Surrogate-model predictions

Compound & Case & Method & Energy released by the reaction Na_W(0) + Si_W(0) → Na_W–Si_W(0) [eV] \\
\hline
2H-WSe2 & Na on the W site next to Si at a W site & estimated HSE06 & 1.11 \\